Surrogate-model predictions

compound  functional  work of separation [J/m²]
hexagonal NdGa₂(0001)/hexagonal beryllium(0001)  surrogate r2SCAN+rVV10  2.7